These calculated values have been blurred a little, so none is exact.

Next is In-vacancy-assisted migration of In-site Ti in InP (q = -2), where approximate DFT-HSE06 puts the 3D migration energy barrier E_m at about 2.0 eV.
Density functional theory with approximate LDA (Quantum ESPRESSO, on a learned potential's structure) puts the per-defect segregation energy for a Σ11(113) GB in Ir with two H interstitials (sites 1 and 2), substitutional F at the open site and substitutional B at the compressed site in a 2× supercell at -0.65 eV.
Our approximate DFT-HSE06 estimate of the E_b (positive means attraction) for B_Si^{0} + N_O^{0} → (B_Si–N_O)^{0} for B on Si's site next to N on O's site in alpha-quartz SiO2 (P3221) is 1.86 eV.
For the E_b (positive means attraction) for neutral pair from neutral constituents for Si incorporated on the Sc sublattice next to Si incorporated on the Sc sublattice in cubic Sc2O3 (Ia-3), the approximate DFT-HSE06 value is 0.85 eV.
For F incorporated on the O sublattice next to Sc incorporated on the Zr sublattice in monoclinic ZrO2, the approximate PBE0 E_b (positive means attraction) for F_O^{+} + Sc_Zr^{-} → (F_O–Sc_Zr)^{0} is about 0.5 eV.
When InP/ZnS0.1875Te0.8125 on InP(110) (remark: this method failed a lab check: barrier for electrons) is treated with approximate HSE06 with spin–orbit coupling, the E_c(ZnS0.1875Te0.8125) - E_c(InP) is 1.01 eV.
